| Formula | Functional | Remark | Result |
|---|---|---|---|
| interface of In0.1875Al0.625Ga0.1875N with Mg0.375Cd0.25Zn0.375O, pseudomorphic on GaN(10−10) | ML-HSE06 + spin-orbit coupling | this method failed a lab check | hole barrier from In0.1875Al0.625Ga0.1875N into Mg0.375Cd0.25Zn0.375O -0.03 eV |
| interface of In0.1875Al0.8125P with Ga0.5625Al0.4375As, pseudomorphic on GaAs0.5P0.5(110) | ML-HSE06 + spin-orbit coupling | this method failed a lab check | hole barrier from Al0.8125In0.1875P into Al0.4375Ga0.5625As -0.83 eV |
| interface of Al0.75In0.25Sb with InSb0.4375As0.5625, pseudomorphic on InAs(001) | ML-HSE06 + spin-orbit coupling | this method failed a lab check | hole barrier from In0.25Al0.75Sb into InAs0.5625Sb0.4375 -0.05 eV |
| interface of Mg0.875Cd0.125S with AlP, pseudomorphic on GaAs(001) | ML-HSE06 + spin-orbit coupling | this method failed a lab check | hole barrier from Cd0.125Mg0.875S into AlP -1.62 eV |
| Al0.8125Ga0.1875As/In0.6875Ga0.3125P on InP(001) | ML-HSE06 + spin-orbit coupling | this method failed a lab check | hole barrier from Al0.8125Ga0.1875As into In0.6875Ga0.3125P 0.06 eV |
| Si0.3125Ge0.6875/GaAs0.625P0.375 on Si0.25Ge0.75(001) | ML-HSE06 + spin-orbit coupling | this method failed a lab check | hole barrier from Si0.3125Ge0.6875 into GaAs0.625P0.375 0.42 eV |
| interface of Ge0.75Si0.25 with Si0.65625Ge0.28125Sn0.0625, pseudomorphic on GaAs(110) | ML-HSE06 + spin-orbit coupling | this method failed a lab check | hole barrier from Si0.25Ge0.75 into Si0.65625Ge0.28125Sn0.0625 0.21 eV |
| interface of InSb0.5As0.5 with InAs, pseudomorphic on GaSb(110) | ML-HSE06 + spin-orbit coupling | this method failed a lab check | hole barrier from InAs0.5Sb0.5 into InAs 0.54 eV |
| interface of AlP0.3125As0.6875 with Al0.4375In0.5625P, pseudomorphic on GaAs(001) | ML-HSE06 + spin-orbit coupling | this method failed a lab check | hole barrier from AlAs0.6875P0.3125 into In0.5625Al0.4375P 0.05 eV |
| interface of Cd0.625Zn0.375Se with InP0.9375As0.0625, pseudomorphic on InP(001) | ML-HSE06 + spin-orbit coupling | this method failed a lab check | hole barrier from Zn0.375Cd0.625Se into InAs0.0625P0.9375 -0.37 eV |
| interface of Ga0.0625In0.9375As with In0.6875Ga0.3125As0.5625Sb0.4375, pseudomorphic on GaSb(110) | ML-HSE06 + spin-orbit coupling | this method failed a lab check | hole barrier from In0.9375Ga0.0625As into In0.6875Ga0.3125As0.5625Sb0.4375 -0.35 eV |
| interface of In0.125Ga0.875As0.1875Sb0.8125 with In0.1875Ga0.8125As0.25P0.75, pseudomorphic on InP(001) | ML-HSE06 + spin-orbit coupling | this method failed a lab check | hole barrier from In0.125Ga0.875As0.1875Sb0.8125 into In0.1875Ga0.8125As0.25P0.75 0.78 eV |